ML-r2SCAN with HSE06 band edges predicts that 6H-SiC(000-1) contacted by potassium (remark: this method failed a lab check) has a φBn of 2.93 eV.

ML-r2SCAN predicts that La6ZnGe2(112) in Immm has an E_surf of 0.85 J/m^2.

ML-r2SCAN predicts that amorphous SiO2/HfO2 with an oxide layer of 75% Sn and 25% Ti (remark: a learned potential made the glass; this method failed a lab check; the HfO2 is largely crystalline) has a shift in threshold voltage of -0.071 V.

ML-r2SCAN gives BaSrLa2Al2Ga2 in P-3m1 an ωp of 2.40 eV.

ML-r2SCAN predicts that Bi14W5O36 in P1 (remark: without LO-TO splitting) has a highest optical phonon frequency at Γ of 937 cm-1.

ML-r2SCAN+rVV10 gives Cs2ThO3 in C2/m an estimated energy band gap of 3.39 eV.

ML-r2SCAN gives InAlP2(001) contacted by ScIn3 a γ_int of 0.16 J/m^2.

ML-r2SCAN+rVV10 gives Sr3La8TlGa5N16 in P-1 an average electron effective mass of 0.96 m0.

ML-r2SCAN with HSE06 band edges predicts that a Gd-on-Ta antisite (GdTa) in Sr4GdTaO8 in P321 (in the growth that favours it most) (remark: further charges may be stable) has a defect formation energy at mid-gap of -0.39 eV.

ML-r2SCAN+rVV10 with HSE06 band edges predicts that W(110) on MgO(110) (rock salt structure) has a φBn of 2.55 eV.

ML-r2SCAN+rVV10 with HSE06 band edges predicts that titanium nitride (100) on a gallium phosphide (100) substrate (remark: this method failed a lab check) has a φBn of 1.21 eV.

ML-r2SCAN predicts that InGaP2(110) contacted by V2Ga5 has a γ_int of 0.96 J/m^2.

ML-r2SCAN predicts that KNa4CuO2Se in P4/mmm has a bulk modulus B0 of 36.2 GPa.

ML-r2SCAN predicts that In3Ga6Fe4Sn8 in P-4m2 has an ωp of 2.62 eV.

ML-HSE06 + spin-orbit coupling gives the In0.3125Ga0.6875As0.5625Sb0.4375/indium arsenide interface, pseudomorphic on In0.125Al0.875As(001) (remark: this method failed a lab check) a conduction band offset ΔEc (positive if lower in In0.3125Ga0.6875As0.5625Sb0.4375) of -0.53 eV.

ML-r2SCAN predicts that Ni3IrCo2 in P3m1 has a bulk modulus B0 of 235 GPa.

ML-r2SCAN+rVV10 predicts that RbAsO3(10-14) in R-3 has an E_vac − E_VBM of 5.79 eV.

ML-HSE06 predicts that K4VCl6 in P4/mnc has a high-frequency relative permittivity of 2.50.

ML-r2SCAN+rVV10 predicts that Zn22Cd14Se21S15 in P-3 has a formation energy from the elements of -0.79 eV per atom.

ML-r2SCAN gives non-crystalline La25Si7.3Al6.2O61.5 (remark: a learned potential made the glass) an estimated Eg including tail states of 4.21 eV.

ML-HSE06 + spin-orbit coupling predicts that the In0.1875Al0.8125As0.8125Sb0.1875/InAsP (P content 31.25%) interface, pseudomorphic on Zn0.4375Mg0.5625S(110) (remark: this method failed a lab check) has a valence band offset ΔEv (positive if lower in InAs0.6875P0.3125) of -0.20 eV.

ML-r2SCAN+U predicts that TaFeO4(110) in I4_1md (from the bulk band edges) has an E_vac − E_VBM of 7.87 eV.

ML-r2SCAN gives LiCd2AlS4(101) in I-42m an E_vac − E_VBM of 6.28 eV.

ML-r2SCAN+rVV10 gives ZrMo2(110)/hafnium ditelluride (0001) (remark: this method failed a lab check) a work of separation W_sep of 1.68 J/m^2.

ML-r2SCAN predicts that largely disordered SrZr on amorphous Al2O3 with 4.5 O/nm² between them (remark: a learned potential made the glass) has an unrelaxed interfacial separation energy per unit area of 3.00 J/m^2.

ML-r2SCAN predicts that Ca2ZrOsRu in P4/nmm has an ωp of 2.87 eV.

ML-r2SCAN gives NaSn2(PO4)3 in R-3 a formation energy from the elements of -2.26 eV per atom.

ML-HSE06 gives ClH4NaNi3(P2O7)2·2H2O in C2/c an estimated energy band gap of 5.65 eV.

ML-r2SCAN+rVV10 gives BaS6(103) in P-1 an E_vac − E_VBM of 5.16 eV.

ML-r2SCAN gives the (100) surface of MgHfO3 in Pnma an E_surf of 1.45 J/m^2.

ML-r2SCAN+rVV10 with HSE06 band edges gives scandium monoselenide (100) on an AlGaAs2(112) [zincblende (110)] substrate (remark: this method failed a lab check) a φBn of 0.96 eV.

ML-r2SCAN with HSE06 band edges gives c-BN(110) contacted by MoNi3 (remark: this method failed a lab check) a φBn of 3.02 eV.